1. Pd(110)/monolayer PtTe₂: ML-r²SCAN+rVV10 with HSE06 band edges (remark: this method failed a lab check) n-type SBH 1.04 eV
2. In(101)/monolayer α-In₂Se₃ (tetrahedral In down): ML-r²SCAN+rVV10 with HSE06 band edges (remark: this method failed a lab check) n-type SBH 0.15 eV
3. TaN(100)/monolayer SnSe₂: ML-r²SCAN+rVV10 with HSE06 band edges (remark: this method failed a lab check) n-type SBH 0.06 eV
4. CuZn(110)/monolayer ZrSe₂: ML-r²SCAN+rVV10 with HSE06 band edges (remark: this method failed a lab check) n-type SBH 0.24 eV